# A fitted model's guesses (not simulated directly)

When Cl4H2Sr (#70) is calculated with ML-r2SCAN+rVV10, the specific heat capacity at constant volume c_V (T = 298 K) is 0.606 J/g·K.

When LiOSbSe (#129) is calculated with ML-r2SCAN shifted to the HSE06 gap, the refractive index at 589 nm (E ⊥ c) is 4.00.

We ran ML-r2SCAN+rVV10 on C17H21BrO (#4) and found that its estimated min. direct gap is 3.69 eV.

We ran ML-r2SCAN+rVV10 on the cobalt aluminide (110)/yttrium orthoaluminate (010) interface (remark: this method failed a lab check) and found that its adhesion work (no more than twice the surface energy of the metal) is 2.16 J/m^2.